Compound; Space group; Functional; Density of states effective mass for electrons [m_0]
P7O13; P1, No. 1; ML-r2SCAN+U; 8.1